Learned estimates of DFT results for possibly hypothetical materials:

1. trigonal SrCr₂S₃ (P-3m1): ML-r2SCAN total solar absorptance of an opaque surface 70.9 %
2. orthorhombic Y₁₀ZnGa₃Ru₂Au (Immm): ML-r2SCAN total solar absorptance of an opaque surface 44.4 %
3. tetragonal Al₂Ru₅Ga₉ (I4/mmm): ML-r2SCAN total solar absorptance of an opaque surface 51.7 %
4. hexagonal Ta₄C₂AsP (P-6m2): ML-r2SCAN total solar absorptance of an opaque surface 42.2 %
5. Ta3N4 (R-3m): ML-r2SCAN total solar absorptance of an opaque surface 48.5 %
6. monoclinic Hf₂Fe₃C₄ (C2/m): ML-r2SCAN total solar absorptance of an opaque surface 48.4 %
7. monoclinic La₆S₂NSe₃ (C2/m): ML-r2SCAN+rVV10 total solar absorptance of an opaque surface 49.2 %
8. monoclinic Ca₆As₅ (C2/m): ML-r2SCAN total solar absorptance of an opaque surface 70.9 %
9. orthorhombic Sc₄NiZn₃ (Pmm2): ML-r2SCAN total solar absorptance of an opaque surface 40.9 %
10. tetragonal Ti₂Al₂VGa₂TeMo (P4mm): ML-r2SCAN total solar absorptance of an opaque surface 47.1 %
11. tetragonal SmCoGa₅ (P4₂/n): ML-r2SCAN total solar absorptance of an opaque surface 41.7 %
12. rhombohedral Y₈GaP₃Se₄ (R-3m): ML-r2SCAN total solar absorptance of an opaque surface 61.7 %
13. orthorhombic NaTa₄Cu₂Mo₄O₁₇ (Cmcm): ML-r2SCAN total solar absorptance of an opaque surface 78.2 %
14. orthorhombic Mo₂CuAl₅ (Pnn2): ML-r2SCAN total solar absorptance of an opaque surface 52.2 %
15. tetragonal SrSiNiGe₂ (P4/mmm): ML-r2SCAN total solar absorptance of an opaque surface 39.8 %
16. tetragonal MgPtCu (I4mm): ML-r2SCAN total solar absorptance of an opaque surface 31.3 %
17. La4CoPt (F-43m): ML-r2SCAN total solar absorptance of an opaque surface 36.2 %
18. orthorhombic CaYFe₂Ge₄ (Amm2): ML-r2SCAN total solar absorptance of an opaque surface 48.1 %
19. orthorhombic TeAsP (Pmm2): ML-r2SCAN+rVV10 total solar absorptance of an opaque surface 49.0 %
20. In6CuAg5 (Cmmm): ML-r2SCAN total solar absorptance of an opaque surface 16.6 %
21. trigonal HfRuCK (P-3m1): ML-r2SCAN total solar absorptance of an opaque surface 52.8 %
22. orthorhombic Sr₂Ga₄Te₂Pd₅ (Cmcm): ML-r2SCAN total solar absorptance of an opaque surface 46.6 %
23. orthorhombic Ga₅Ni₃ (Cmmm): ML-r2SCAN total solar absorptance of an opaque surface 37.9 %
24. monoclinic Pd₁₃Tl₃ (P2₁/m): ML-r2SCAN total solar absorptance of an opaque surface 33.8 %
25. CaLaSe2 (R-3m): ML-r2SCAN total solar absorptance of an opaque surface 61.7 %
26. monoclinic Zr₂Ti₄Ni₆Bi₁₅ (C2/m): ML-r2SCAN total solar absorptance of an opaque surface 41.8 %
27. orthorhombic Ga₆Si₃AsP₆ (Fmmm): ML-r2SCAN total solar absorptance of an opaque surface 63.9 %
28. tetragonal BaIr₂SnP (I4mm): ML-r2SCAN total solar absorptance of an opaque surface 54.6 %
29. Au6Ga5 (Cm): ML-r2SCAN total solar absorptance of an opaque surface 24.0 %
30. BaMg4Si3 (P4/mmm): ML-r2SCAN total solar absorptance of an opaque surface 55.1 %
31. Ca4GePPd12 (Cm): ML-r2SCAN total solar absorptance of an opaque surface 43.6 %
32. monoclinic Ti₂RhGa₃ (Cm): ML-r2SCAN total solar absorptance of an opaque surface 44.1 %